Estimated by a model fitted to DFT

Formula & Theory & Work of interfacial separation [J/m²] \\
\hline
NdTe(100) [Fm$\bar{3}$m] on top of SrPd$_{5}$(10$\bar{1}$0) [P6/mmm] & ML-predicted r2SCAN+rVV10 & 2.61 \\
YB$_{2}$(10$\bar{1}$1) [P6/mmm] on top of MoO$_{2}$(010) [P2$_{1}$/c] & ML-predicted r2SCAN+rVV10 & 2.35 \\
P212121 As2O5(100) on I4/mmm Sr2TiO4(001) & ML-predicted r2SCAN+rVV10 & 1.38 \\
Ti(10$\bar{1}$1) [P6$_{3}$/mmc] on top of HfGe$_{2}$(010) [Cmcm] & ML-predicted r2SCAN+rVV10 & 4.34 \\